ML-r2SCAN+rVV10 predicts that Pd(110) on Na2S(110), lattice match 2 (remark: this method failed a lab check) has an interfacial work of separation of 1.5 J/m2. ML-r2SCAN+rVV10 gives P63/mmc Mg(0001) on I41/amd TiO2(112) (remark: this method failed a lab check) an interfacial work of separation of 1.2 J/m2. ML-r2SCAN+rVV10 predicts that monoclinic MoO2(010) on TiSi2(001) (Fddd) (remark: this method failed a lab check) has an interfacial work of separation of 2.4 J/m2. ML-r2SCAN+rVV10 gives Ag2SiO3(001) on ZnF2(100), lattice match 3 (remark: this method failed a lab check) an interfacial work of separation of 1.1 J/m2. ML-r2SCAN+rVV10 predicts that trigonal GeO2(10-10) on CrSi2(10-10) (remark: this method failed a lab check) has an interfacial work of separation of 3.3 J/m2. ML-r2SCAN+rVV10 gives P63/mmc Ru(10-10) on P4mm BaTiO3(100), fit 4 (remark: this method failed a lab check) an interfacial work of separation of 2.3 J/m2. ML-r2SCAN+rVV10 predicts that SrO(100) on BaAgSb(10-10) (remark: this method failed a lab check) has an interfacial work of separation of 0.5 J/m2. ML-r2SCAN+rVV10 predicts that V(100) on Cs2P3(111) (remark: this method failed a lab check) has an interfacial work of separation of 1.8 J/m2. ML-r2SCAN+rVV10 gives NaBr(100) on NbFeSb(110) (remark: this method failed a lab check) an interfacial work of separation of 0.6 J/m2. ML-r2SCAN+rVV10 gives cubic CdSe(110) on ScSi2(11-20) (P6/mmm) (remark: this method failed a lab check) an interfacial work of separation of 0.8 J/m2. ML-r2SCAN+rVV10 predicts that R-3m Bi(01-12) on P3221 SiO2(10-10) (remark: this method failed a lab check) has an interfacial work of separation of 1.1 J/m2. ML-r2SCAN+rVV10 predicts that YPd3(100) on La2O2Te(101) (remark: this method failed a lab check) has an interfacial work of separation of 1.4 J/m2. ML-r2SCAN+rVV10 gives SrRuO3(010) on TiN(100) (remark: this method failed a lab check) an interfacial work of separation of 3.8 J/m2. ML-r2SCAN+rVV10 gives Y2O3(110) on LaYO3(100) (remark: this method failed a lab check) an interfacial work of separation of 1.7 J/m2. ML-r2SCAN+rVV10 predicts that Pnma Ru2Si(100) on P63/mmc MoTe2(0001) (remark: this method failed a lab check) has an interfacial work of separation of 1.7 J/m2. ML-r2SCAN+rVV10 predicts that Ca3PN(110) on Ca2ZnN2(001) (remark: this method failed a lab check) has an interfacial work of separation of 1.1 J/m2.